## Cs2PbCoCl6 (cesium lead cobalt chloride) in Fm-3m, No. 225
ML-r2SCAN+U results
energy separation to the next conduction band of the same spin: 0.16 eV

## Ge22H34Bi2Ni2O20 in P-1, No. 2
ML-r2SCAN+rVV10 results
energy separation to the next conduction band of the same spin: 0.13 eV